Surrogate-model predictions

Compound & Theory & Remark & Result \\
\hline
Fm-3m Rh(111) on R-3m RbHoS2(0001) & ML-predicted r2SCAN+rVV10 & this method failed a lab check: work of separation & work of interfacial separation 0.41 J/m^2 \\
cubic copper niobium sulfide (110) on top of cubic zinc selenide (110) & ML-predicted r2SCAN+rVV10 & - & work of interfacial separation 0.71 J/m^2 \\
cubic potassium magnesium hydride (100) on top of cubic calcium sulfide (100) & ML-predicted r2SCAN+rVV10 & - & work of interfacial separation 0.36 J/m^2 \\
orthorhombic SrSn (010) on top of cubic boron nitride (110) & ML-predicted r2SCAN+rVV10 & this method failed a lab check: work of separation & work of interfacial separation 0.88 J/m^2 \\
cubic HoRh (100) on top of hexagonal zirconium (0001) & ML-predicted r2SCAN+rVV10 & - & work of interfacial separation 4.49 J/m^2 \\
hexagonal Nb$_3$Te$_4$ (10-10) on top of cubic potassium chloride (110) & ML-predicted r2SCAN+rVV10 & this method failed a lab check: work of separation & work of interfacial separation 0.5 J/m^2 \\
tetragonal tin (110) on top of orthorhombic strontium hydride (011) & ML-predicted r2SCAN+rVV10 & this method failed a lab check: work of separation & work of interfacial separation 0.8 J/m^2 \\
cubic triiron aluminide (100) on top of rhombohedral diyttrium carbide (10-14) & ML-predicted r2SCAN+rVV10 & - & work of interfacial separation 2.64 J/m^2 \\
cubic scandium dodecaboride (111) on top of rhombohedral nickel carbide (01-12) & ML-predicted r2SCAN+rVV10 & - & work of interfacial separation 4.95 J/m^2 \\
orthorhombic strontium bismuth tantalate (100) on top of orthorhombic Bi$_2$GeO$_5$ (100) & ML-predicted r2SCAN+rVV10 & - & work of interfacial separation 2.59 J/m^2 \\
orthorhombic zirconium disilicide (021) on top of cubic YNi$_2$ (100) & ML-predicted r2SCAN+rVV10 & - & work of interfacial separation 3.37 J/m^2 \\
Al$_2$SiO$_5$ (001) (andalusite type) with an AgMg (110) overlayer & ML-predicted r2SCAN+rVV10 & this method failed a lab check: a work of adhesion's change between two substrates & work of separation (WoS) 1.08 J/m^2 \\
tungsten (100) [Pm-3n] on top of tetragonal zirconia (001) & ML-predicted r2SCAN+rVV10 & this method failed a lab check: work of separation & work of interfacial separation 2.78 J/m^2 \\
silica (100) [I-42d] on top of cubic magnesium ditelluride (110) & ML-predicted r2SCAN+rVV10 & - & work of interfacial separation 2.11 J/m^2 \\
cubic LaCd (111) on top of monoclinic tantalum pentoxide (100) & ML-predicted r2SCAN+rVV10 & this method failed a lab check: work of separation & work of interfacial separation 1.73 J/m^2 \\
hexagonal tungsten diboride (0001) on top of orthorhombic iridium monosilicide (101) & ML-predicted r2SCAN+rVV10 & - & work of interfacial separation 4.85 J/m^2 \\